Estimates for ideal, clean interfaces

{"compound": "Fm-3m LaSb(100) on I4/mmm In(110)", "method": "surrogate r2SCAN+rVV10", "separation work [J/m²]": 0.91}
{"compound": "film of Ta(110) on LiTaO3(11−20)", "method": "surrogate r2SCAN+rVV10", "remark": "this method failed a lab check: a work of adhesion's change between two substrates", "ideal work of separation (W_sep) [J/m²]": 2.62}
{"compound": "film of CaCN2(01-12) (R-3m) on K2Pt(110) (Fm-3m)", "method": "surrogate r2SCAN+rVV10", "separation work [J/m²]": 0.65}
{"compound": "film of Fe3Al2Si4(001) (Cmcm) on SrSn2As2(0001) (R-3m)", "method": "surrogate r2SCAN+rVV10", "separation work [J/m²]": 1.31}